Calculated results with some random noise added

Calculations on one Al atom in place of a host Hf atom next to Y at a site normally held by Hf in ferroelectric orthorhombic HfO2 with approximate HSE06 (remark: the host may rearrange around Al_Hf–Y_Hf(+1)) yield a +1/0 ionization level above the VBM of 0.77 eV. Calculations on the O_i-O_i pair in HfZrO4 in Pc (an ordered alloy) with approximate HSE06 (remark: the host may rearrange around O_i–O_i(+4); O_i–O_i(+4) may not be converged) yield a E(+4/+2) − E_VBM of 0.82 eV.